Throughout this document, values are a machine-learned model's estimates of what the named functional would produce, not calculations or measurements. Some random noise has been added.

Applied to the nearest-neighbour configuration of Se substituting for C and the Pd_Si substitutional defect in 3C-SiC (remark: all defects neutral), estimated HSE06 gives the defect-pair binding energy as 3.2 eV.
System: the nearest-neighbour configuration of N substituting for S and the Sb_S substitutional defect in monolayer MoS2; functional: estimated HSE06; pair dissociation energy (energy needed to split the neutral pair into isolated neutral defects): 1.25 eV.
The estimated r2SCAN+rVV10 functional places the relaxed work of separation (cost per unit area of detaching the film, with the impurity on the more favourable face) for the TiAl(101)/X1 oxyorthosilicate-type La2SiO5(-101) interface after the addition of 3.5 atoms/nm² of N (remark: this method failed a lab check: a work of adhesion's change between two substrates) at 1.2 J/m².
Checked the estimated r2SCAN+rVV10 relaxed separation work (lower of the values for leaving the impurity on the film or on the substrate) for the Ru(0001)/CdF2(111) (fluorite structure) interface with 1.3e15 atoms/cm² of F (remark: this method failed a lab check: a work of adhesion's change between two substrates) and got about 0.51 J/m².
The estimated HSE06 number for the defect binding energy (pair and separate parts all uncharged, positive means bound) of one Al atom adsorbed on the sheet immediately neighbouring N at a site normally held by S in monolayer WS2 is 2.9 eV.
Modelling a film of RuAl(110) on Y-ended YB2(11-21) (aluminium diboride structure) with Al at 2/3 monolayer coverage at the interface (remark: this method has passed no lab check, and failed one on pairs that react) with estimated r2SCAN+rVV10, one finds that the work of separation after relaxation is 3.0 J/m2.
According to estimated r2SCAN, the interfacial work of separation for Ru(0001)/baddeleyite-type HfO2(001) with Cl at an areal density of 6.3 nm^-2 between film and substrate (remark: not checked against measurements) equals about 0.2 J/m2.
